A fitted model's guesses for possibly hypothetical materials (not calculations)

We ran ML-HSE06+SOC on the InₓGa₁₋ₓN (x = 0.1875)/AlN heterojunction grown on ZnO(10−10) (remark: this method failed a lab check) and found that its CBO (AlN − In₀.₁₈₇₅Ga₀.₈₁₂₅N) is 1.6 eV.
When In0.3125Al0.6875As0.0625P0.9375/In0.0625Ga0.9375As0.3125Sb0.6875 on InAs(110) is calculated with ML-HSE06+SOC (remark: this method failed a lab check), the CBO (In₀.₀₆₂₅Ga₀.₉₃₇₅As₀.₃₁₂₅Sb₀.₆₈₇₅ − In₀.₃₁₂₅Al₀.₆₈₇₅As₀.₀₆₂₅P₀.₉₃₇₅) is 0.0 eV.
We ran ML-HSE06+SOC on the InP/In₀.₁₈₇₅Al₀.₈₁₂₅As₀.₂₅Sb₀.₇₅ heterojunction grown on InAs(001) (remark: this method failed a lab check) and found that its CBO (In₀.₁₈₇₅Al₀.₈₁₂₅As₀.₂₅Sb₀.₇₅ − InP) is 0.9 eV.
When the InₓGa₁₋ₓAs (x = 0.125)/Al₀.₀₆₂₅Ga₀.₉₃₇₅As₀.₆₂₅Sb₀.₃₇₅ heterojunction grown on GaSb(001) is calculated with ML-HSE06+SOC (remark: this method failed a lab check), the CBO (Al₀.₀₆₂₅Ga₀.₉₃₇₅As₀.₆₂₅Sb₀.₃₇₅ − In₀.₁₂₅Ga₀.₈₇₅As) is 0.3 eV.
When the Ge/Zn₀.₃₇₅Cd₀.₂₅Mg₀.₃₇₅S heterojunction grown on GaAs(001) is calculated with ML-HSE06+SOC (remark: this method failed a lab check), the CBO (Zn₀.₃₇₅Cd₀.₂₅Mg₀.₃₇₅S − Ge) is 0.0 eV.
When the ZnS₁₋ₓSeₓ (x = 0.9375)/Zn₀.₉₃₇₅Mg₀.₀₆₂₅S₀.₁₈₇₅Se₀.₈₁₂₅ heterojunction grown on Ge(110) is calculated with ML-HSE06+SOC (remark: this method failed a lab check), the CBO (Zn₀.₉₃₇₅Mg₀.₀₆₂₅S₀.₁₈₇₅Se₀.₈₁₂₅ − ZnS₀.₀₆₂₅Se₀.₉₃₇₅) is 0.0 eV.
We ran ML-HSE06+SOC on GaAs0.125P0.875/GaAs0.5Sb0.5 on In0.25Al0.75As(001) (remark: this method failed a lab check) and found that its CBO (GaAs₀.₅Sb₀.₅ − GaAs₀.₁₂₅P₀.₈₇₅) is 0.1 eV.
We ran ML-HSE06+SOC on Si0.53125Ge0.46875/Si0.28125Ge0.71875 on Ge(001) (remark: this method failed a lab check) and found that its CBO (Si₀.₂₈₁₂₅Ge₀.₇₁₈₇₅ − Si₀.₅₃₁₂₅Ge₀.₄₆₈₇₅) is 0.3 eV.
We ran ML-HSE06+SOC on MgS0.4375Te0.5625/GaSb on In0.1875Al0.8125Sb(001) (remark: this method failed a lab check) and found that its CBO (GaSb − MgS₀.₄₃₇₅Te₀.₅₆₂₅) is -0.7 eV.
We ran ML-HSE06+SOC on the In₀.₀₆₂₅Al₀.₉₃₇₅As₀.₂₅Sb₀.₇₅/InAs heterojunction grown on GaSb(001) (remark: this method failed a lab check) and found that its CBO (InAs − In₀.₀₆₂₅Al₀.₉₃₇₅As₀.₂₅Sb₀.₇₅) is -1.3 eV.
We ran ML-HSE06+SOC on the InₓGa₁₋ₓAs (x = 0.625)/GaP heterojunction grown on GaAs₀.₁₂₅P₀.₈₇₅(001) (remark: this method failed a lab check) and found that its CBO (GaP − In₀.₆₂₅Ga₀.₃₇₅As) is 0.6 eV.
When the InₓGa₁₋ₓAs (x = 0.6875)/GaSb heterojunction grown on AlAs₀.₅Sb₀.₅(001) is calculated with ML-HSE06+SOC (remark: this method failed a lab check), the CBO (GaSb − In₀.₆₈₇₅Ga₀.₃₁₂₅As) is 1.0 eV.
We ran ML-HSE06+SOC on the Zn₀.₆₂₅Mg₀.₃₇₅S₀.₈₇₅Se₀.₁₂₅/ZnS₁₋ₓSeₓ (x = 0.75) heterojunction grown on ZnS₀.₈₁₂₅Te₀.₁₈₇₅(001) (remark: this method failed a lab check) and found that its CBO (ZnS₀.₂₅Se₀.₇₅ − Zn₀.₆₂₅Mg₀.₃₇₅S₀.₈₇₅Se₀.₁₂₅) is -0.2 eV.
When Al0.0625Ga0.9375As/AlAs on Al0.75Ga0.25As(110) is calculated with ML-HSE06+SOC (remark: this method failed a lab check), the CBO (AlAs − Al₀.₀₆₂₅Ga₀.₉₃₇₅As) is 0.1 eV.
We ran ML-HSE06+SOC on the InAs₁₋ₓSbₓ (x = 0.0625)/GaAs₁₋ₓSbₓ (x = 0.375) heterojunction grown on Hg₀.₆₈₇₅Zn₀.₃₁₂₅Se(001) (remark: this method failed a lab check) and found that its CBO (GaAs₀.₆₂₅Sb₀.₃₇₅ − InAs₀.₉₃₇₅Sb₀.₀₆₂₅) is 0.4 eV.
When In0.5625Ga0.4375As/In0.25Al0.75As on GaAs0.375Sb0.625(001) is calculated with ML-HSE06+SOC (remark: this method failed a lab check), the CBO (In₀.₂₅Al₀.₇₅As − In₀.₅₆₂₅Ga₀.₄₃₇₅As) is 0.8 eV.
We ran ML-HSE06+SOC on the In₀.₁₈₇₅Al₀.₈₁₂₅As₀.₈₇₅Sb₀.₁₂₅/InₓGa₁₋ₓAs (x = 0.4375) heterojunction grown on InAs₀.₀₆₂₅P₀.₉₃₇₅(110) (remark: this method failed a lab check) and found that its CBO (In₀.₄₃₇₅Ga₀.₅₆₂₅As − In₀.₁₈₇₅Al₀.₈₁₂₅As₀.₈₇₅Sb₀.₁₂₅) is -0.9 eV.
We ran ML-HSE06+SOC on the ZnₓCd₁₋ₓSe (x = 0.375)/GaAs₁₋ₓSbₓ (x = 0.4375) heterojunction grown on GaAs(001) (remark: this method failed a lab check) and found that its CBO (GaAs₀.₅₆₂₅Sb₀.₄₃₇₅ − Zn₀.₃₇₅Cd₀.₆₂₅Se) is 0.5 eV.
When Al0.8125Ga0.1875P/GaP on Al0.5Ga0.5P(110) is calculated with ML-HSE06+SOC (remark: this method failed a lab check), the CBO (GaP − Al₀.₈₁₂₅Ga₀.₁₈₇₅P) is 0.5 eV.
When the GaAs/In₀.₇₅Ga₀.₂₅As₀.₃₁₂₅P₀.₆₈₇₅ heterojunction grown on GaP(001) is calculated with ML-HSE06+SOC (remark: this method failed a lab check), the CBO (In₀.₇₅Ga₀.₂₅As₀.₃₁₂₅P₀.₆₈₇₅ − GaAs) is -0.4 eV.
When GaSb/Al0.625Ga0.375As on GaSb(001) is calculated with ML-HSE06+SOC (remark: this method failed a lab check), the CBO (Al₀.₆₂₅Ga₀.₃₇₅As − GaSb) is -0.2 eV.
When the GaAs/AlₓGa₁₋ₓP (x = 0.75) heterojunction grown on In₀.₁₈₇₅Ga₀.₈₁₂₅P(001) is calculated with ML-HSE06+SOC (remark: this method failed a lab check), the CBO (Al₀.₇₅Ga₀.₂₅P − GaAs) is -0.3 eV.
When the Al₀.₈₇₅Ga₀.₁₂₅As₀.₃₁₂₅P₀.₆₈₇₅/Al₀.₇₅Ga₀.₂₅As₀.₅₆₂₅Sb₀.₄₃₇₅ heterojunction grown on GaAs(110) is calculated with ML-HSE06+SOC (remark: this method failed a lab check), the CBO (Al₀.₇₅Ga₀.₂₅As₀.₅₆₂₅Sb₀.₄₃₇₅ − Al₀.₈₇₅Ga₀.₁₂₅As₀.₃₁₂₅P₀.₆₈₇₅) is 0.0 eV.
When ZnS0.5Te0.5/Al0.1875Ga0.8125As on GaAs(001) is calculated with ML-HSE06+SOC (remark: this method failed a lab check), the CBO (Al₀.₁₈₇₅Ga₀.₈₁₂₅As − ZnS₀.₅Te₀.₅) is -0.3 eV.
When MgS0.4375Se0.5625/GaAs0.625P0.375 on ZnSe(001) is calculated with ML-HSE06+SOC (remark: this method failed a lab check), the CBO (GaAs₀.₆₂₅P₀.₃₇₅ − MgS₀.₄₃₇₅Se₀.₅₆₂₅) is -0.2 eV.
We ran ML-HSE06+SOC on the InₓGa₁₋ₓP (x = 0.375)/AlₓGa₁₋ₓAs (x = 0.5) heterojunction grown on AlAs₀.₄₃₇₅P₀.₅₆₂₅(110) (remark: this method failed a lab check) and found that its CBO (Al₀.₅Ga₀.₅As − In₀.₃₇₅Ga₀.₆₂₅P) is -0.1 eV.
When the AlN/In₀.₂₅Al₀.₆₂₅Ga₀.₁₂₅N heterojunction grown on Cd₀.₁₈₇₅Zn₀.₈₁₂₅O(0001) is calculated with ML-HSE06+SOC (remark: this method failed a lab check), the CBO (In₀.₂₅Al₀.₆₂₅Ga₀.₁₂₅N − AlN) is -1.2 eV.
When In0.8125Ga0.1875As/Al0.875Ga0.125Sb on InP(110) is calculated with ML-HSE06+SOC (remark: this method failed a lab check), the CBO (Al₀.₈₇₅Ga₀.₁₂₅Sb − In₀.₈₁₂₅Ga₀.₁₈₇₅As) is 0.8 eV.
We ran ML-HSE06+SOC on the Si₁₋ₓGeₓ (x = 0.9375)/Ge heterojunction grown on Si₀.₅Ge₀.₅(001) (remark: this method failed a lab check) and found that its CBO (Ge − Si₀.₀₆₂₅Ge₀.₉₃₇₅) is 0.0 eV.
We ran ML-HSE06+SOC on Al0.5625Ga0.4375Sb/In0.375Al0.625As0.4375Sb0.5625 on AlSb(110) (remark: this method failed a lab check) and found that its CBO (In₀.₃₇₅Al₀.₆₂₅As₀.₄₃₇₅Sb₀.₅₆₂₅ − Al₀.₅₆₂₅Ga₀.₄₃₇₅Sb) is -0.4 eV.
We ran ML-HSE06+SOC on Zn0.0625Mg0.9375S0.75Se0.25/Ge on Ge(001) (remark: this method failed a lab check) and found that its CBO (Ge − Zn₀.₀₆₂₅Mg₀.₉₃₇₅S₀.₇₅Se₀.₂₅) is -0.4 eV.
When the In₀.₇₅Ga₀.₂₅As₀.₈₁₂₅Sb₀.₁₈₇₅/AlₓGa₁₋ₓSb (x = 0.9375) heterojunction grown on GaSb(001) is calculated with ML-HSE06+SOC (remark: this method failed a lab check), the CBO (Al₀.₉₃₇₅Ga₀.₀₆₂₅Sb − In₀.₇₅Ga₀.₂₅As₀.₈₁₂₅Sb₀.₁₈₇₅) is 1.3 eV.